Values estimated by a neural network for possibly hypothetical materials.

Compound	Symmetry	Functional	Result
GeSeS	P-31c	ML-r2SCAN+rVV10	mh* 1.23 m0
C22H16Cd2N6O8	P-1	ML-r2SCAN+rVV10	mh* 11.2 m0
OsSbSe	P21	ML-r2SCAN+rVV10	mh* 1.26 m0
InAc2S4Cl	C2/m	ML-r2SCAN+rVV10	mh* 0.95 m0
NaCu2(PO4)2·2H2O	P1	ML-r2SCAN+U	mh* 7.7 m0
CsCdVCl6	C2	ML-r2SCAN+U+rVV10	mh* 15.8 m0
Ge4MgSe5	R-3m	ML-r2SCAN+rVV10	mh* 0.199 m0
MnPbO3	I41/a	ML-r2SCAN+U	mh* 3.11 m0
Hf3Ni4Te2As2	I-42m	ML-r²SCAN	mh* 0.81 m0
LiH5As2O6	Cc	ML-r²SCAN	mh* 6.8 m0
Ag2ZnSiSeS3	Cm	ML-r2SCAN, averaged at 300 K, over all directions	average effective mass of holes 0.99 m0
Rb2Pb2Se3	P21/c	ML-r2SCAN+rVV10	mh* 1.07 m0